Estimates, from a fitted model

For each compound: ML-estimated conductivity effective mass of electrons [m₀]; ML-estimated ion-clamped dielectric constant; ML-estimated band gap [electron-volts]
Cd3N2 | 0.0484 10 0.41
Sc2Cd2Bi4Se11 | 0.272 13 0.82
Ba3InGaO6 | 0.419 3.8 3.27
AgAuI4 | 0.53 10 0.92
Ba6Y2Ge4O17 | 0.447 3.4 5.08
InAuS2 (I-42d) | 0.126 7.2 1.28
Ta3Br8 | 3.97 6.3 0.72
Cs6NiTe4 | 2.53 4.3 1.35